Values estimated by a neural network for known or invented materials

When a (0001)-oriented Sr$_2$Pt$_3$O$_8$ surface (space group No. 166) (from the bulk band edges) is calculated with ML-HSE, the ionisation energy is 2.99 eV. We ran ML-r²SCAN on amorphous Cu62B26Ba12 oxynitride with 9% N (remark: a learned potential made the glass) and found that its static dielectric constant ε$_0$ is 11.1. We ran ML-r2SCAN+rVV10 with HSE06 band edges on a rhombohedral BaNiF$_6$(11-20)/hexagonal Al$_4$SiC$_4$(10-10) junction and found that its valence band offset E$_v$(film) − E$_v$(substrate) is -2.92 eV. We ran ML-r²SCAN on RhPtZn$_2$ (space group No. 225) and found that its modulus of rigidity is 81 GPa. When Li2MnSe2 (space group Ibam) is calculated with ML-HSE, the estimated E$_{gap}$ is 3.46 eV. When the neutral In vacancy in Ac$_2$TlIn (space group No. 225) (In-rich limit) is calculated with ML-r²SCAN, the formation energy E$_f$ is 1.37 eV. When Sr$_2$OI$_2$ (space group No. 72) is calculated with ML-r2SCAN+rVV10 (remark: without LO-TO splitting), the highest Γ-point phonon frequency is 426 1/cm. When hexagonal TaS$_2$(0001) on a Ca$_3$Hf$_2$O$_7$(100) (Cmc2$_1$) substrate is calculated with ML-r2SCAN+rVV10 with HSE06 band edges (remark: this method failed a lab check), the n-type Schottky barrier height is 4.93 eV. When Nb$_6$Fe$_6$SiTe$_{23}$ (space group No. 8) is calculated with ML-r²SCAN, the modulus of rigidity is 14.9 GPa. When a-Ni$_{0.69}$B$_{0.19}$W$_{0.12}$ is calculated with ML-r²SCAN (remark: a learned potential made the glass), the E$_{form}$ is -0.02 eV atom⁻¹. We ran ML-HSE06 + spin-orbit coupling on the In$_{0.5}$Ga$_{0.5}$As/In$_{0.375}$Al$_{0.625}$As heterojunction grown on In$_{0.6875}$Ga$_{0.3125}$As(001) (remark: this method failed a lab check) and found that its valence band offset E$_v$(first layer) − E$_v$(second layer) is 0.27 eV. When non-crystalline Se$_{0.77}$Ti$_{0.23}$ is calculated with ML-r2SCAN with HSE06's shift (remark: a learned potential made the glass; this method failed a lab check), the estimated Tauc bandgap E$_g$ is 1.49 eV. We ran ML-r2SCAN+rVV10 with HSE06 band edges on ML GaTe contacted by Ag(100) (remark: this method failed a lab check) and found that its n-type Schottky barrier height is 0.45 eV. When Al on Cd's site in MgCdZn2Se4 (space group I-42m) (in the growth that favours it most) is calculated with ML-r2SCAN+rVV10 with HSE06 band edges (remark: further charges may be stable), the formation energy with the Fermi level at midgap is -0.35 eV. When ordered BaTe$_{0.5}$Se$_{0.5}$ (space group No. 18) is calculated with ML-r2SCAN and r2SCAN+rVV10, the total (electronic + ionic) dielectric constant is 12.2. When the a-SiO$_2$/a-HfO$_2$ heterostructure with a ternary oxide interlayer of 50 cation% Tl and 50 cation% Mo is calculated with ML-r²SCAN (remark: a learned potential made the glass; this method failed a lab check; the HfO2 is largely crystalline), the V$_{th}$ shift is -0.796 V. We ran an ML model of a dielectric-dependent hybrid + spin-orbit coupling on the β-AlGaO$_3$/β-Al$_{1.5}$In$_{0.5}$O$_3$ heterojunction grown on β-Al$_{1.25}$In$_{0.25}$Ga$_{0.5}$O$_3$(010) (remark: this method failed a lab check) and found that its valence band offset E$_v$(first layer) − E$_v$(second layer) is 0.23 eV. We ran ML-r²SCAN on AlNb3O9 (space group Pmc21) and found that its ε$_∞$ is 4.74. We ran ML-r²SCAN on Pd$_7$Ga$_3$ (space group No. 12) and found that its estimated E$_{gap}$ is 0.00 eV. We ran ML-r²SCAN on largely disordered YPt on amorphous ZrO2 (remark: a learned potential made the glass; this method failed a lab check) and found that its EWF is 3.52 eV. We ran ML-r²SCAN on MnCa2F6 (space group Pmn21) and found that its ion-clamped dielectric constant (r²SCAN) is 2.24. We ran ML-r2SCAN+rVV10 on Mg$_2$Pt$_3$In (space group No. 123) and found that its E$_f$ is -0.79 eV atom⁻¹. We ran ML-r2SCAN+rVV10 with HSE06 band edges on a F dopant on a Se site in CaSe (space group No. 225) (defect formation energy minimized over growth conditions) (remark: further charges may be stable) and found that its formation energy with the Fermi level at midgap is 0.03 eV. When ML BiOBr contacted by Ir(100) is calculated with ML-r2SCAN+rVV10 with HSE06 band edges (remark: this method failed a lab check), the n-type Schottky barrier height is -0.27 eV.